Learned estimates of DFT results for possibly hypothetical materials (not calculations):

Within ML-r²SCAN+U+rVV10, Br2H2Ni (space group C2/m) is found to have an estimated least direct gap of 2.98 eV.